Machine-learning estimates for materials that may not exist.

We ran ML-r²SCAN with spin–orbit coupling on Ca6H5MgSb3 (#160) and found that its conduction spin splitting is 0.1 meV.
When BaLaBSe4 (C2/m) is calculated with ML-r²SCAN with spin–orbit coupling, the conduction spin splitting is 0.0 meV.
When ZnGaOAs (Pca21) is calculated with ML-r²SCAN with spin–orbit coupling, the conduction spin splitting is 0.0 meV.
We ran ML-r²SCAN with spin–orbit coupling on Cs2Rb3H5 (C2/m) and found that its conduction spin splitting is 0.0 meV.